Machine-learning estimates, not calculations

When Pd(001) deposited on CdF2(110) (fluorite type) is calculated with estimated r2SCAN+rVV10 (remark: this method failed a lab check: a work of adhesion's change between two substrates), the work of separation is 1.19 J/m^2.
When Pm-3m LaPd3(111) on P63/mmc Sc2O2S(0001) is calculated with estimated r2SCAN+rVV10 (remark: this method failed a lab check: work of separation), the work of separation is 1.06 J/m^2.
When a rhombohedral Ni3Se2(10-11)/cubic TiC(100) stack is calculated with estimated r2SCAN+rVV10, the work of separation is 1.62 J/m^2.
We ran estimated r2SCAN+rVV10 on P6/mmm LaGa2(0001) on Pm-3m HfRu(100) and found that its work of separation is 3.86 J/m^2.
When I4/mmm TiAl3(001) on P6/mmm YGa2(10-11) is calculated with estimated r2SCAN+rVV10, the work of separation is 2.61 J/m^2.
We ran estimated r2SCAN+rVV10 on a monoclinic CuAl(001)/cubic FeRh(110) stack and found that its work of separation is 3.14 J/m^2.
We ran estimated r2SCAN+rVV10 on Pm-3m CoAl(110) on I4/mcm V5Si3(110) and found that its work of separation is 4.4 J/m^2.
When a tetragonal NbPd3(112)/B2 ThTe(111) stack is calculated with estimated r2SCAN+rVV10, the work of separation is 2.95 J/m^2.
When a cubic AlP(110)/rhombohedral Ga2O3(01-12) stack is calculated with estimated r2SCAN+rVV10, the work of separation is 1.24 J/m^2.
When I4/mmm Pa(110) on Pm-3m HoHg(100) is calculated with estimated r2SCAN+rVV10, the work of separation is 2.87 J/m^2.
When Pt3Sn(111) on N-ended TaN(10−12) (tungsten carbide structure) is calculated with estimated r2SCAN+rVV10 (remark: this method has passed no lab check, and failed one on pairs that react), the work of separation is 2.04 J/m^2.
We ran estimated r2SCAN+rVV10 on P63/mmc V2GaC(0001) on Fm-3m RbCl(100) (remark: this method failed a lab check: work of separation) and found that its work of separation is 0.45 J/m^2.
We ran estimated r2SCAN+rVV10 on a face-centered cubic Pd(111)/tetragonal Mo3B2(110) stack and found that its work of separation is 5.12 J/m^2.
When a L12-ordered CuAu3(110)/rhombohedral perovskite LaCuO3(01-12) stack is calculated with estimated r2SCAN+rVV10, the work of separation is 2.33 J/m^2.
We ran estimated r2SCAN+rVV10 on a monoclinic Pt3Si(11-1)/cubic ZrIr3(111) stack and found that its work of separation is 4.77 J/m^2.
We ran estimated r2SCAN+rVV10 on a tetragonal Pd4S(100)/trigonal NiTe2(0001) stack and found that its work of separation is 1.95 J/m^2.
When a tetragonal Nb3Si(110)/hexagonal K3As(0001) stack is calculated with estimated r2SCAN+rVV10 (remark: this method failed a lab check: work of separation), the work of separation is 1.04 J/m^2.
When a tetragonal ScVO4(100)/trigonal Te(10-10) stack is calculated with estimated r2SCAN+rVV10, the work of separation is 0.32 J/m^2.
We ran estimated r2SCAN+rVV10 on an orthorhombic Ag2SO4(111)/tetragonal BiOI(001) stack and found that its work of separation is 0.39 J/m^2.
When P63/mcm Hf5Si3(0001) on I4122 CdAs2(100) is calculated with estimated r2SCAN+rVV10 (remark: this method failed a lab check: work of separation), the work of separation is 2.97 J/m^2.
When R-3c Ni3C(01-12) on Pnma NdRhO3(001) is calculated with estimated r2SCAN+rVV10 (remark: this method failed a lab check: work of separation), the work of separation is 2.74 J/m^2.
We ran estimated r2SCAN+rVV10 on a face-centered cubic Ag(110)/Nowotny–Juza LiZnN(110) stack (remark: this method failed a lab check: work of separation) and found that its work of separation is 1.38 J/m^2.
We ran estimated r2SCAN+rVV10 on I4/mmm MoSi2(101) on P4/mbm Hf3Ge2(110) and found that its work of separation is 3.64 J/m^2.
We ran estimated r2SCAN+rVV10 on a full-Heusler Co2FeAl(110)/body-centered cubic Li(110) stack and found that its work of separation is 2.02 J/m^2.
We ran estimated r2SCAN+rVV10 on Ti(0001) deposited on YSi(111) (CrB type) (remark: this method has passed no lab check, and failed one on pairs that react) and found that its work of separation is 2.86 J/m^2.
We ran estimated r2SCAN+rVV10 on a tetragonal CoSn2(101)/bcc Cr(100) stack and found that its work of separation is 2.5 J/m^2.
We ran estimated r2SCAN+rVV10 on an orthorhombic YSi(001)/cubic SrSe(100) stack (remark: this method failed a lab check: work of separation) and found that its work of separation is 0.69 J/m^2.
We ran estimated r2SCAN+rVV10 on a cubic Cs2GeF6(111)/hexagonal AlN(0001)A stack and found that its work of separation is 1.07 J/m^2.
We ran estimated r2SCAN+rVV10 on a cubic TaIr3(100)/tetragonal ZnSnP2(100) stack (remark: this method failed a lab check: work of separation) and found that its work of separation is 3.51 J/m^2.
We ran estimated r2SCAN+rVV10 on P21 HfZrO4(102) [ferroelectric hafnia (210)] on Pna21 MgGeN2(010) and found that its work of separation is 1.87 J/m^2.
When an orthorhombic CsCuO(100)/rhombohedral B(01-12) stack is calculated with estimated r2SCAN+rVV10, the work of separation is 1.66 J/m^2.
We ran estimated r2SCAN+rVV10 on a tetragonal MoB(001)/β-ThCl4(001) stack (remark: this method failed a lab check: work of separation) and found that its work of separation is 0.81 J/m^2.